Estimates, from a fitted model

Columns: ML-estimated average volume per atom [Å³ per atom]; ML-estimated characteristic Debye temperature [K]; ML-estimated linear thermal expansion coefficient [10⁻⁶ K⁻¹]
Co3Ge9S2Te10, 24 220 15.0
LiBS2O8, 11.7 420 25.6
Rb1.48Mg1.4Ti6.6O16, 12.6 550 9.2
Sn2P3H17Ge4N2O9, 11.9 300 18.2
CuPH5C1.7As0.3O4, 9.6 350 18.9
BaY4Si3O13, 13.2 510 7.7
La4ZnP2H12C3O8, 11.5 360 15.5
Mg5AuP2, 19.8 350 15.9
Sr2ZnB2O6, 11.7 400 13.2
MnH14C5O3Br3, 11.8 240 26.0
ZnH5C4Cl4O2, 15.0 220 27.3
CsTe4HPt2O16, 13.8 300 11.7
CaFePO4F, 11.9 500 10.5
KCaBO3, 13.6 450 15.2
K2GdMoPO8, 16.0 320 16.2
Al2SnF6O, 12.8 390 12.8